Values estimated by a neural network for known or invented materials (not simulated directly)

With ML-r2SCAN+rVV10, we obtain for a Ga(010) coating on SnO2(101) (remark: this method failed a lab check) a work of adhesion (capped at twice the metal surface energy) of 1.89 J/m^2.
Calculations on a Sb(0001) coating on B-terminated AlB2(10−14) with ML-r2SCAN+rVV10 (remark: this method failed a lab check) yield a work of adhesion (capped at twice the metal surface energy) of 0.59 J/m^2.
With ML-r2SCAN+rVV10, we obtain for Ta(110) on NbC(110) (rock salt structure) (remark: this method failed a lab check) a work of adhesion (capped at twice the metal surface energy) of 5.2 J/m^2.
With ML-r2SCAN+rVV10, we obtain for a Fe(110) coating on Sr2TiO4(001) (remark: this method failed a lab check) a work of adhesion (capped at twice the metal surface energy) of 1.26 J/m^2.
Calculations on a Tl(0001) coating on tetragonal zirconia-structured HfO2(001) with ML-r2SCAN+rVV10 (remark: this method failed a lab check) yield a work of adhesion (capped at twice the metal surface energy) of 0.452 J/m^2.
With ML-r2SCAN+rVV10, we obtain for an Au(111) coating on BaWO4(001) (remark: this method failed a lab check) a work of adhesion (capped at twice the metal surface energy) of 0.479 J/m^2.
With ML-r2SCAN+rVV10, we obtain for an Ir(111) coating on NiSi2(111) (remark: this method failed a lab check) a work of adhesion (capped at twice the metal surface energy) of 3.93 J/m^2.
With ML-r2SCAN+rVV10, we obtain for a RuAl(110) coating on Ta-terminated Ta2N(0001) (remark: this method failed a lab check) a work of adhesion (capped at twice the metal surface energy) of 5.4 J/m^2.
Calculations on a NiAl(110) coating on MgO(001) with ML-r2SCAN+rVV10 (remark: this method failed a lab check) yield a work of adhesion (capped at twice the metal surface energy) of 0.66 J/m^2.
With ML-r2SCAN+rVV10, we obtain for a Ni(001) coating on RuO2(110) (remark: this method failed a lab check) a work of adhesion (capped at twice the metal surface energy) of 2.90 J/m^2.
Calculations on an In(101) coating on LiTaO3(10−10) with ML-r2SCAN+rVV10 (remark: this method failed a lab check) yield a work of adhesion (capped at twice the metal surface energy) of 0.490 J/m^2.
With ML-r2SCAN+rVV10, we obtain for a Na(110) coating on ZrC(001) (remark: this method failed a lab check) a work of adhesion (capped at twice the metal surface energy) of 0.53 J/m^2.
With ML-r2SCAN+rVV10, we obtain for an Ir(001) coating on B2O3(01−11) (remark: this method failed a lab check) a work of adhesion (capped at twice the metal surface energy) of 0.55 J/m^2.
Calculations on a Fe(110) coating on YSi(111) with ML-r2SCAN+rVV10 (remark: this method failed a lab check) yield a work of adhesion (capped at twice the metal surface energy) of 3.14 J/m^2.
With ML-r2SCAN+rVV10, we obtain for a Zn(0001) coating on ZnTiO3(0001) (remark: this method failed a lab check) a work of adhesion (capped at twice the metal surface energy) of 0.81 J/m^2.
Calculations on a NiAl(110) coating on NbSi2(11−21) with ML-r2SCAN+rVV10 (remark: this method failed a lab check) yield a work of adhesion (capped at twice the metal surface energy) of 3.09 J/m^2.
Calculations on a Sc(0001) coating on corundum-structured Al2O3(0001) with ML-r2SCAN+rVV10 (remark: this method failed a lab check) yield a work of adhesion (capped at twice the metal surface energy) of 2.06 J/m^2.
Calculations on a Pd(001) coating on Mg-terminated MgB2(0001) with ML-r2SCAN+rVV10 (remark: this method failed a lab check) yield a work of adhesion (capped at twice the metal surface energy) of 4.32 J/m^2.
Calculations on a Cu(001) coating on TiAl-terminated Ti3AlC(001) with ML-r2SCAN+rVV10 (remark: this method failed a lab check) yield a work of adhesion (capped at twice the metal surface energy) of 3.20 J/m^2.
With ML-r2SCAN+rVV10, we obtain for Pd(001) on LiTaO3(10−10) (lithium niobate structure) (remark: this method failed a lab check) a work of adhesion (capped at twice the metal surface energy) of 1.17 J/m^2.
With ML-r2SCAN+rVV10, we obtain for a Pd(001) coating on Zr-terminated Zr2SnC(0001) (remark: this method failed a lab check) a work of adhesion (capped at twice the metal surface energy) of 4.21 J/m^2.
Calculations on Ba(110) on BaO(110) (rock salt structure) with ML-r2SCAN+rVV10 (remark: this method failed a lab check) yield a work of adhesion (capped at twice the metal surface energy) of 0.77 J/m^2.
With ML-r2SCAN+rVV10, we obtain for a Na(110) coating on Mo2N(101) (remark: this method failed a lab check) a work of adhesion (capped at twice the metal surface energy) of 0.52 J/m^2.
With ML-r2SCAN+rVV10, we obtain for Ga(010) on ZrSi2(001) (C49 structure) (remark: this method failed a lab check) a work of adhesion (capped at twice the metal surface energy) of 1.98 J/m^2.
With ML-r2SCAN+rVV10, we obtain for a Ca(001) coating on Pb-terminated PbTiO3(100) (remark: this method failed a lab check) a work of adhesion (capped at twice the metal surface energy) of 0.93 J/m^2.
With ML-r2SCAN+rVV10, we obtain for an Al3Sc(111) coating on La2O3(0001) (remark: this method failed a lab check) a work of adhesion (capped at twice the metal surface energy) of 1.05 J/m^2.
With ML-r2SCAN+rVV10, we obtain for Tl(0001) on Li2CO3(001) (zabuyelite structure) (remark: this method failed a lab check) a work of adhesion (capped at twice the metal surface energy) of 0.290 J/m^2.
With ML-r2SCAN+rVV10, we obtain for a W(110) coating on TeO2(100) (remark: this method failed a lab check) a work of adhesion (capped at twice the metal surface energy) of 2.34 J/m^2.
Calculations on Pb(001) on NbN(110) (rock salt structure) with ML-r2SCAN+rVV10 (remark: this method failed a lab check) yield a work of adhesion (capped at twice the metal surface energy) of 0.93 J/m^2.
With ML-r2SCAN+rVV10, we obtain for TiAl(101) on MgCO3(10−14) (calcite structure) (remark: this method failed a lab check) a work of adhesion (capped at twice the metal surface energy) of 0.66 J/m^2.
Calculations on a Tl(0001) coating on RuO2(110) with ML-r2SCAN+rVV10 (remark: this method failed a lab check) yield a work of adhesion (capped at twice the metal surface energy) of 0.94 J/m^2.
With ML-r2SCAN+rVV10, we obtain for Ru(0001) on Ti-ended Ti3AlC2(0001) (312 MAX structure) (remark: this method failed a lab check) a work of adhesion (capped at twice the metal surface energy) of 5.6 J/m^2.